At the ML-r²SCAN+rVV10 level, C (0001) (P6<sub>3</sub>/mmc) grown on ZnS (10-10) (P6<sub>3</sub>mc) [4H polytype] (remark: this method failed a lab check) shows a work of interfacial separation of 0.3 J/m². According to ML-HSE, La4Cr6Cd2Se7O16 [P-1] has an ion-clamped dielectric constant of 6.0. At the ML-r²SCAN level, the (10-2) cryolite-type sodium hexafluoroindate surface shows an IP of 7.8 eV. According to ML-r²SCAN with HSE06 band edges, the interface between ZrZn and BeTe (001) (remark: this method failed a lab check) has an n-type barrier height of 1.6 eV. At the ML-r²SCAN level, the (11-20) PdNiO<sub>2</sub> surface [R-3m] shows a work function of 4.8 eV. At the ML-r²SCAN+rVV10 level, a-Ge<sub>5</sub>Si<sub>6</sub>Te<sub>60</sub>Se<sub>29</sub> (at.%) (remark: a learned potential made the glass) shows a mass density ρ<sub>m</sub> of 5.1 g/cc. At the ML-r²SCAN level, SrAl<sub>2</sub>O<sub>4</sub> (strontium aluminate) [P2<sub>1</sub>] shows an ion-clamped dielectric constant of 2.8. According to an ML model of a dielectric-dependent hybrid + spin-orbit coupling, the YScO<sub>3</sub>/K<sub>0.5</sub>Ag<sub>0.5</sub>Ta<sub>0.5</sub>Nb<sub>0.5</sub>O<sub>3</sub> interface on a (001) SrSn<sub>0.25</sub>Ti<sub>0.75</sub>O<sub>3</sub> substrate (remark: this method failed a lab check) has a VBM of the first layer relative to the second layer of -0.4 eV. According to ML-r²SCAN+rVV10 with HSE06 band edges, the TiSi<sub>2</sub> (010) (Cmcm)/WO<sub>3</sub> (001) (P4/nmm) contact (remark: this method failed a lab check) has an n-type barrier height of -0.9 eV. At the ML-DD-RSH-CAM level, O at the P position in In<sub>3</sub>AsP<sub>2</sub> [Cc] (remark: further charges may be stable) shows a (+/0) level relative to the valence band maximum of 1.0 eV. According to ML-HSE, Sn3MoO6 [R3] has an ε(0) of 18. According to ML-r²SCAN, ZnCu<sub>5</sub> [Cmmm] has a shear modulus G of 50 GPa.